Estimated by a model fitted to DFT

| formula | space group | case | functional | remark | result |
|---|---|---|---|---|---|
| monoclinic hafnium oxide | P2$_{1}$/c | (P$_{O}$–Y$_{Hf}$) defect complex | ML-predicted HSE06 | shallow levels aren't counted | (+1/+2) double donor level above the valence band 2.63 eV |
| α-alumina | R$\bar{3}$c | (B$_{Al}$–Ga$_{Al}$) defect complex | ML-predicted HSE06 | shallow levels aren't counted | (−4/−2) transition level above the valence band 7.94 eV |
| IGZO (InGaZnO$_{4}$) | P2/m | (Cd$_{Ga}$–Li$_{Zn}$) defect complex, alloy with ordered site occupancy | ML-estimated HSE06 | shallow levels aren't counted | (−1/0) acceptor level above the valence band 0.64 eV |
| tetragonal SrTiO3 | I4/mcm | interstitial Be next to interstitial Ni | surrogate HSE06 | shallow levels aren't counted | (+3/+4) transition level above the valence band 1.87 eV |
| tungstenite (tungsten disulfide) | P6$_{3}$/mmc | (Al$_{W}$–Fe$_{W}$) defect complex | estimated HSE06 | shallow levels aren't counted | (−2/−1) double acceptor level above the valence band 0.55 eV |
| alpha-quartz SiO2 | P3221 | Sc on Si's site next to interstitial Be | estimated HSE06 | shallow levels aren't counted | (−1/+1) transition level above the valence band 6.14 eV |
| 4H-SiC | P63mc | Te on C's site next to interstitial N | ML-predicted HSE06 | shallow levels aren't counted | (+2/+3) triple donor level above the valence band 0.22 eV |
| hexagonal La2O3 | P-3m1 | Mo on La's site next to a vacancy of O | surrogate HSE06 | shallow levels aren't counted | (−1/0) acceptor level above the valence band 4.25 eV |
| monoclinic zirconia | - | (Nb$_{Zr}$–Ta$_{Zr}$) defect complex | ML-estimated HSE06 | shallow levels aren't counted | (0/+1) donor level above the valence band 4.23 eV |
| rutile titanium dioxide | P4$_{2}$/mnm | (C$_{Ti}$–Ni$_{i}$) defect complex | ML-predicted HSE06 | shallow levels aren't counted | (+1/+2) double donor level above the valence band 1.76 eV |
| HfSiO4 | I41/amd | W on Hf's site next to a vacancy of Si | ML-estimated HSE06 | shallow levels aren't counted | (−5/−4) transition level above the valence band 6.99 eV |
| zincblende aluminum arsenide | - | (Ga$_{As}$–H$_{i}$) defect complex | surrogate HSE06 | shallow levels aren't counted | (0/+1) donor level above the valence band 0.44 eV |
| cubic scandium oxide | - | (Al$_{Sc}$–V$_{Sc}$) defect complex | estimated HSE06 | shallow levels aren't counted | (0/+1) donor level above the valence band 1.04 eV |
| ZrSiO4 | I41/amd | Te on O's site next to a vacancy of Si | estimated HSE06 | shallow levels aren't counted | (−1/0) acceptor level above the valence band 3.24 eV |
| wurtzite aluminum nitride | P6$_{3}$mc | (Ti$_{Al}$–Co$_{i}$) defect complex | ML-estimated HSE06 | shallow levels aren't counted | (−1/0) acceptor level above the valence band 5.08 eV |
| diamond (carbon) | - | (Au$_{C}$–Ge$_{C}$) defect complex | ML-HSE06 | shallow levels aren't counted | (−1/0) acceptor level above the valence band 2.03 eV |
| ordered Hf$_{0.5}$Zr$_{0.5}$O$_{2}$ | Pc | (Ca$_{Zr}$–Sc$_{Hf}$) defect complex, alloy with ordered site occupancy | ML-HSE06 | shallow levels aren't counted | (−1/0) acceptor level above the valence band 1.01 eV |
| hexagonal germanium dioxide | - | (Be$_{Ge}$–V$_{O}$) defect complex | ML-estimated HSE06 | shallow levels aren't counted | (−1/0) acceptor level above the valence band 4.23 eV |
| diamond cubic silicon | - | (P$_{Si}$–Mn$_{i}$) defect complex | ML-HSE06 | shallow levels aren't counted | (+1/+2) double donor level above the valence band 0.54 eV |
| 2H-tungsten diselenide | P6$_{3}$/mmc | (V$_{W}$–Cr$_{i}$) defect complex | estimated HSE06 | shallow levels aren't counted | (−1/0) acceptor level above the valence band 0.58 eV |
| rutile tin dioxide | P4$_{2}$/mnm | (Ca$_{Sn}$–S$_{O}$) defect complex | surrogate HSE06 | shallow levels aren't counted | (−2/0) transition level above the valence band 2.26 eV |
| diamond-cubic germanium | Fd$\bar{3}$m | (Al$_{Ge}$–Au$_{Ge}$) defect complex | ML-estimated HSE06 | shallow levels aren't counted | (−2/−1) double acceptor level above the valence band 0.47 eV |
| alpha-gallium nitride | - | (N$_{Ga}$–Ga$_{i}$) defect complex | ML-HSE06 | shallow levels aren't counted | (+1/+2) double donor level above the valence band 1.94 eV |
| zincblende gallium arsenide | - | (In$_{Ga}$–Mn$_{Ga}$) defect complex | estimated HSE06 | shallow levels aren't counted | (−1/0) acceptor level above the valence band 0.39 eV |